Approximate values from a learned model for possibly hypothetical materials (not simulated directly)

ML-DFT-r2SCAN run on SbF (#225) finished: volume = 21.9 Å3/atom
ML-DFT-r2SCAN run on ordered In0.25Al0.75P (#31) finished: volume = 21.7 Å3/atom
ML-DFT-r2SCAN run on In2Ni6Si5 (Pmmm) finished: volume = 13.5 Å3/atom
ML-DFT-r2SCAN run on Hf3Zr2TiInN9 (#47) finished: volume = 12.4 Å3/atom
ML-DFT-r2SCAN run on Au3GeTe2 (#139) finished: volume = 23.4 Å3/atom
ML-DFT-r2SCAN run on Rb2WOF6 (#8) finished: volume = 17.1 Å3/atom
ML-DFT-r2SCAN run on Cd3SiAs2Se2 (#119) finished: volume = 26.4 Å3/atom
ML-DFT-r2SCAN run on Al2TaSn2N6 (#63) finished: volume = 12.2 Å3/atom